# Machine-learning estimates for known or invented materials

crystal; symmetry; case; theory; remark; result
monoclinic Cd2InPSe2; P21, monoclinic; -; ML-DFT (r2SCAN); -; electronic permittivity by r2SCAN 7.43
monoclinic titanium indium carbide Ti9In4C6; P21/m, monoclinic; -; ML-DFT (r2SCAN); -; predicted band gap 0.00 eV
(130) orthorhombic Zn2MgTe2Se surface; Imm2, orthorhombic; -; ML-r2SCAN+rVV10; -; surface energy 0.49 J/m2
YC2–CdS(10-10) interface; -; -; ML-r2SCAN with HSE06 band edges; this method failed a lab check; electron barrier -0.05 eV
Mg–diamond(001) interface; -; -; ML-r2SCAN with HSE06 band edges; this method failed a lab check; electron barrier 4.47 eV
(10-13) trigonal scandium hafnium nitride ScHf3N surface; P3m1, trigonal; -; ML-DFT (r2SCAN); -; work function 3.71 eV
Zn0.125Cd0.5Mg0.375S0.4375Se0.5625/InP on InP(110); -; -; ML-HSE06 with spin–orbit coupling; this method failed a lab check; electron barrier from the first layer into the second -0.12 eV
hexagonal rubidium nickel ruthenium oxide Rb3NiRu2O9; P63/mmc, hexagonal; -; ML-r2SCAN+U and PBEsol+U; -; static permittivity 14.5
tetragonal uranium bismuth oxide U11Bi2O8; I4/mmm, tetragonal; -; ML-DFT (r2SCAN); -; energy of formation -2.14 eV/atom
BaSc on amorphous HfO2; -; -; ML-DFT (r2SCAN); "a learned potential made the glass; this method failed a lab check"; effective work function 3.24 eV
(114) orthorhombic S4O4 surface; Immm, orthorhombic; -; ML-r2SCAN+rVV10; -; ionization energy 6.27 eV
orthorhombic Zr2Sn intermetallic; Pnma, orthorhombic; (112) face; ML-DFT (r2SCAN); -; surface energy 1.54 J/m2
interface of β-Al1.25In0.5Ga0.25O3 with β-Al0.5In0.25Ga1.25O3 on β-Ga2O3(001); -; -; an ML model of a dielectric-dependent hybrid with spin–orbit coupling; this method failed a lab check; hole barrier from the first layer into the second -0.18 eV
cubic PtAsS; P213, cubic; neutral missing S atom, at the S-rich extreme; ML-DFT (r2SCAN); -; defect formation energy 1.04 eV
rhombohedral silver iridium sulfide AgIrS2; R-3m, rhombohedral; -; ML-DFT (r2SCAN); without LO-TO splitting; top optical phonon 422 cm-1
cubic indium antimonide InSb; F-43m, cubic; substitutional Ce on the In site; ML-r2SCAN+rVV10 with HSE06 band edges; further charges may be stable; transition level above valence band (+1/0) 0.01 eV
LiLaS2; Pm; neutral S vacancy, S-rich; ML-r2SCAN+rVV10; -; defect formation energy 4.55 eV
Cd(0001) on LaScO3(100) (orthorhombic perovskite structure); -; -; ML-r2SCAN+rVV10 with HSE06 band edges; -; electron barrier 2.28 eV
orthorhombic CsIn2SbAs; Pmmn, orthorhombic; -; ML-r2SCAN, quasi-harmonic to first order; -; mean linear thermal expansion at 300 K by r2SCAN 18.1 10⁻⁶/K
orthorhombic cadmium zinc sulfide CdZnS2; Pna21, orthorhombic; -; ML-DFT (r2SCAN); -; mean electron mass 0.188 m_e
RbKS2; P-62m; -; ML-hybrid DFT (HSE06); -; predicted band gap 2.62 eV
P-3m1 SrMg2N2(10-11) on P63/mmc MoTe2(0001), fit 2; -; -; ML-r2SCAN+rVV10 with HSE06 band edges; -; valence offset (film less substrate) 0.47 eV
cubic KSrYWO6; F-43m, cubic; -; ML-hybrid DFT (HSE06); -; static permittivity 39.7
Rb2CaTaAgSn2S7; Fddd; -; ML-DFT (r2SCAN); -; hole mass 0.66 m_e
1L-ZrS3 in contact with Au(100); -; -; ML-r2SCAN+rVV10 with HSE06 band edges; this method failed a lab check; electron barrier 0.17 eV
(0001) rhombohedral cesium bismuth selenide Cs2Bi2Se3 surface; R-3m, rhombohedral; -; ML-r2SCAN+rVV10; -; surface energy 0.22 J/m2
trigonal Zr3Co8In intermetallic; P3m1, trigonal; -; ML-DFT (r2SCAN); -; energy of formation -0.19 eV/atom
monoclinic scandium vanadium iridium oxide Sc2VIrO6; P21/c, monoclinic; -; ML-DFT (r2SCAN); -; bulk modulus 214 GPa
monoclinic BaAuGeN3; Cc, monoclinic; -; ML-hybrid DFT (HSE06); -; energy of formation -0.15 eV/atom
amorphous Bi54Si46 oxide; -; -; ML-DFT (r2SCAN); a learned potential made the glass; static dielectric constant 14.7
AgGa3As2Te2; P-4m2; Te vacancy, in the growth that favours it most; ML-r2SCAN+rVV10 with HSE06 band edges; further charges may be stable; formation energy with Fermi level in mid gap 1.31 eV
glassy In–Ge–S (48 at.% In, 21 at.% Ge and 31 at.% S); -; -; ML-r2SCAN+rVV10; a learned potential made the glass; formation energy -0.30 eV/atom